Rough figures, taken from calculations and perturbed at random.

At the approximate r2SCAN meta-GGA level, the lowest energy found relative to the nearest pair (charge +1, 3.92 Å apart) for a pair made of F incorporated on the O sublattice and S incorporated on the O sublattice in monoclinic Ga2O3 is about 0.0 eV.
With the approximate r2SCAN meta-GGA functional, the metastable transition level above valence band (+3/+2) for a pair made of S incorporated on the O sublattice and W incorporated on the Hf sublattice in monoclinic HfO2 (P2_1/c) (remark: a level of S_O–W_Hf may be missing) works out to about 0.28 eV.
The approximate r2SCAN meta-GGA data give the binding energy (positive if they attract) (Be_Ga(-1) + Be_Ga(-1) → Be_Ga–Be_Ga(-2)) for Be on Ga's site next to Be on Ga's site in wurtzite GaN (P63mc) as about -0.90 eV.
When Mg in place of Al or Ga at the interface of Al0.25Ga0.75N on GaN(0001) (2.85×10¹⁴ per cm²) is treated with approximate HSE06 hybrid DFT, the energy relative to the main interface site (in place of Ga, in the third atomic layer of GaN) is 0.00 eV.
Using approximate r2SCAN (VASP, relaxed), we find that the shift of the electron barrier for Al for Si in the film (site 7, with 4 Ti, 2 Ge and 2 Si as neighbours) at a contact of amorphous Ti0.33(Si,Ge)0.67 on Si0.5Ge0.5, sample 4 is about -0.02 eV.
Modelling a pair made of Ga incorporated on the Al sublattice and a vacancy on the Al sublattice in wurtzite AlN (P6_3mc) (remark: Ga_Al–v_Al can rearrange into a lower defect) with approximate r2SCAN meta-GGA, one finds that the transition level above valence band (0/-1) is 1.5 eV.
The approximate r2SCAN+rVV10 with HSE06 band edges number for the electron barrier from the lower sheet into the upper of a SnS2/WSeTe heterobilayer (remark: unreliable, as it has next to no gap) is about -1.07 eV.
